Rough figures, taken from calculations and perturbed at random.

Property: transition level above valence band (+1/0); system: an O-site vacancy in bixbyite Sc2O3; approximate DFT-r2SCAN value: 3.60 eV.
System: a pair made of substitutional In on the Hf site and Cu in an interstitial position in monoclinic HfO2; functional: approximate DFT-r2SCAN; binding energy (positive if they attract) (In_Hf(-1) + Cu_i(+2) → In_Hf–Cu_i(+1)): 0.68 eV.
The short answer is that the approximate DFT-r2SCAN migration barrier (within the (0 0 1) plane) for diffusion of the O_S-V_S complex in bulk 2H-MoS2 (net charge 0) (remark: At the highest saddle the closed shell isn't the lowest electronic state; If the spin changes on the way, to 2 unpaired electrons, the barrier in r2SCAN could be as low as 2.74 eV; If the spin changes on the way, to 2 unpaired electrons, the barrier in HSE06 could be as low as 2.54 eV) is about 3.37 eV.
Approximate DFT-HSE06 | substitutional Sb on Ge or Si sites at the Si0.75Ge0.25/Si(001) interface (1.69 × 10¹⁴ atoms per square centimeter) (remark: the alloy is an ordered stand-in) | energy relative to the main interface site (in place of Ge, in the second atomic layer of Si0.75Ge0.25) | -0.01 eV
For a Pn-3m SiC2N4(100)/Fm-3m BaS(100) stack, we find the approximate r2SCAN+rVV10 with HSE06 band edges valence offset (film less substrate) to be -1.0 eV.
This section concerns a pair made of substitutional N on the O site and substitutional N on the O site in MgO, whose binding energy (positive if they attract) (N_O(-1) + N_O(0) → N_O–N_O(-1)) in approximate PBE0 is about 0.34 eV.
For Sr on Hf's site next to W on Hf's site in HfZrO4 (Pc, an ordered alloy), the metastable transition level above valence band (-3/-4) expected from approximate DFT-r2SCAN is 4.14 eV.
The table lists the approximate r2SCAN+rVV10 with HSE06 band edges hole barrier from the lower sheet into the upper for a vertical Mo0.5W0.5Se2/WSSe heterostructure of monolayers (remark: this method failed a lab check: barrier for holes) as -0.09 eV.
The approximate DFT-HSE06 data give the binding energy (positive if they attract) (Fermi level at the host's own trapped hole's level) for a pair made of substitutional In on the Hf site and H in an interstitial position in monoclinic HfO2 (No. 14) (remark: the host may rearrange around In_Hf(+1)) as 0.18 eV.
